| Formula | Symmetry | Method | Result |
|---|---|---|---|
| ZrRuAl2 | P4/mmm | ML-r2SCAN | plasma frequency 4.93 eV |
| Ta3In3N | P4/mbm | ML-r2SCAN | plasma frequency 3.50 eV |
| Y<sub>12</sub>Hf<sub>12</sub>Co<sub>3</sub>NiTe<sub>8</sub> | No. 11 | ML-r2SCAN | plasma frequency 1.76 eV |
| Sc<sub>3</sub>CoBPd<sub>6</sub> | No. 176 | ML-r2SCAN | plasma frequency 2.53 eV |
| Ni<sub>2</sub>PdSb<sub>6</sub> | No. 162 | ML-r2SCAN | plasma frequency 3.78 eV |
| CaCuGe | No. 216 | ML-r2SCAN | plasma energy in r2SCAN 5.26 eV |
| Y<sub>4</sub>SbTe<sub>3</sub> | No. 139 | ML-r²SCAN+rVV10 | plasma frequency 4.70 eV |
| ZrVB<sub>4</sub> | No. 71 | ML-r2SCAN | plasma frequency 4.91 eV |
| CaCu<sub>3</sub>Co<sub>4</sub>O<sub>12</sub> | No. 204 | ML-r²SCAN+U | plasma frequency 1.50 eV |
| Nb2VAu2 | I4/mmm | ML-r2SCAN | plasma frequency 3.88 eV |
| Hf<sub>2</sub>Ni<sub>2</sub>Ir<sub>4</sub>B | No. 139 | ML-r2SCAN | plasma frequency 3.05 eV |
| CrNCl | No. 59 | ML-r²SCAN+rVV10 | plasma frequency 2.35 eV |